ML estimates for materials that may not exist.

- hexagonal Cu3In2AlO6 (copper indium aluminum oxide) (P6_3/mcm, no. 193): ML-r2SCAN+U bulk modulus 147 GPa
- tetragonal Pd-Sn-Au compound PdSnAu6 (P4/mmm, no. 123): ML-DFT (r2SCAN) bulk modulus 139 GPa
- monoclinic Sc6SbP3S2 (C2/m, no. 12): ML-DFT (r2SCAN) bulk modulus 95 GPa
- orthorhombic Zn3Sc3AcCs2F20 (Pnma, no. 62): ML-DFT (r2SCAN) bulk modulus 55 GPa
- tetragonal Pd2Sc2AsPO2 (P4mm, no. 99): ML-DFT (r2SCAN) bulk modulus 104 GPa
- Mo(BO3)2 (C2/m): ML-r2SCAN+rVV10 bulk modulus 37 GPa
- orthorhombic Pa3PtO7 (protactinium platinum oxide) (Cmcm, no. 63): ML-DFT (r2SCAN) bulk modulus 188 GPa
- orthorhombic Pd-Pt-Sn compound Pd3Pt4Sn (Pmma, no. 51): ML-DFT (r2SCAN) bulk modulus 215 GPa
- tetragonal Ta-Ir-Mo compound Ta3IrMo2 (P4/mmm, no. 123): ML-DFT (r2SCAN) bulk modulus 261 GPa
- rhombohedral Zr8TaTiN7 (zirconium tantalum titanium nitride) (R-3m, no. 166): ML-DFT (r2SCAN) bulk modulus 221 GPa
- hexagonal ThRu4B4 (thorium ruthenium boride) (P6mm, no. 183): ML-DFT (r2SCAN) bulk modulus 262 GPa
- Mg2Ni2In3Ge (Cm): ML-DFT (r2SCAN) bulk modulus 79 GPa